{"formula": "tetragonal YbNi2Si2", "sg": "I4/mmm", "xc": "ML-r²SCAN", "T_D [K]": 394}
{"formula": "MgTiSi(PO4)3", "sg": "R3c", "xc": "ML-r2SCAN+U", "T_D [K]": 633}
{"formula": "rhombohedral GaCrSn3Se8", "sg": "R3m", "xc": "ML-r²SCAN", "T_D [K]": 211}
{"formula": "monoclinic C13H9CdNO4", "sg": "C2/c", "xc": "ML-r2SCAN+rVV10", "T_D [K]": 300}
{"formula": "Y16SiNi8Ge7", "sg": "Pmmm", "xc": "ML-r²SCAN", "T_D [K]": 328}
{"formula": "hexagonal MgGe2Ga2", "sg": "P6_3/mmc", "xc": "ML-r²SCAN", "T_D [K]": 240}
{"formula": "orthorhombic NbSiSnO3", "sg": "Pmc2_1", "xc": "ML-r²SCAN", "T_D [K]": 399}
{"formula": "Ca2Cu3Zn", "sg": "P-6m2", "xc": "ML-r²SCAN", "T_D [K]": 278}
{"formula": "triclinic RaCuMg2F8", "sg": "P-1", "xc": "ML-r²SCAN", "T_D [K]": 325}
{"formula": "MgNiY", "sg": "Pnma", "xc": "ML-r²SCAN", "T_D [K]": 278}
{"formula": "monoclinic Y2Si3Ge3MoW", "sg": "Cm", "xc": "ML-r²SCAN", "T_D [K]": 422}
{"formula": "monoclinic BiNiO3", "sg": "P2_1/m", "xc": "ML-r²SCAN", "T_D [K]": 386}
{"formula": "Ba12Ga7O", "sg": "R-3", "xc": "ML-r²SCAN", "T_D [K]": 135}
{"formula": "hexagonal Y3Mg3In6Ge4Rh2", "sg": "P-62m", "xc": "ML-r²SCAN", "T_D [K]": 302}
{"formula": "CrZrSbO6", "sg": "P-1", "xc": "ML-r2SCAN+U", "T_D [K]": 623}
{"formula": "Rb2CoP4O12", "sg": "Cc", "xc": "ML-r2SCAN+U", "T_D [K]": 373}
{"formula": "orthorhombic Sr2ZnSb2", "sg": "Pnma", "xc": "ML-r2SCAN+rVV10", "T_D [K]": 227}
{"formula": "monoclinic Sc5Te", "sg": "Cm", "xc": "ML-r²SCAN", "T_D [K]": 334}
{"formula": "Ta5RhIr4", "sg": "P4/mmm", "xc": "ML-r²SCAN", "T_D [K]": 320}
{"formula": "orthorhombic In3PtMn2", "sg": "Ibam", "xc": "ML-r²SCAN", "T_D [K]": 224}
{"formula": "tetragonal MgTiPd4Zn2", "sg": "P4/mmm", "xc": "ML-r²SCAN", "T_D [K]": 258}
{"formula": "tetragonal V4SbSe8", "sg": "I-4m2", "xc": "ML-r²SCAN", "T_D [K]": 251}
{"formula": "hexagonal Cr8CoAs2P14Pd7", "sg": "P-62m", "xc": "ML-r²SCAN", "T_D [K]": 431}
{"formula": "orthorhombic PrGePdRh", "sg": "Pnma", "xc": "ML-r²SCAN", "T_D [K]": 269}
{"formula": "tetragonal Zr5MoZn4", "sg": "P4/mmm", "xc": "ML-r²SCAN", "T_D [K]": 315}
{"formula": "TaAu5", "sg": "Cmmm", "xc": "ML-r²SCAN", "T_D [K]": 174}
{"formula": "monoclinic Sr2V(BO3)2", "sg": "C2/m", "xc": "ML-r2SCAN+U", "T_D [K]": 490}
{"formula": "LaAgTeSe", "sg": "P21", "xc": "ML-r2SCAN+rVV10", "T_D [K]": 202}
{"formula": "tetragonal MgSc2Mo", "sg": "P4/mmm", "xc": "ML-r²SCAN", "T_D [K]": 336}
{"formula": "monoclinic C15H8ClN2O3Re", "sg": "C2/m", "xc": "ML-r2SCAN+rVV10", "T_D [K]": 217}
{"formula": "NiNb2O3(PO4)2", "sg": "P63/m", "xc": "ML-r²SCAN", "T_D [K]": 521}
{"formula": "orthorhombic ScAuIn2", "sg": "Cmcm", "xc": "ML-r²SCAN", "T_D [K]": 200}